crystal  symmetry  case  method  remark  result
LiSc3Ru2  P4/mmm  (211) surface  ML-r²SCAN  -  surface energy γ 1.45 J m-2
tetragonal HfO₂(001) covered by hexagonal NbAu₂(101̄0)  -  -  ML-r2SCAN+rVV10 with HSE06 band edges  this method failed a lab check  ΦBn 1.49 eV
hexagonal MoTe₂(0001) covered by orthorhombic Ir₃Si₄(100)  -  -  ML-r2SCAN+rVV10 with HSE06 band edges  this method failed a lab check  ΦBn 0.34 eV
Mn₃I₇Br  P3m1, trigonal  -  ML-r2SCAN+U+rVV10  -  Drude plasma energy ħΩ_p 1.24 eV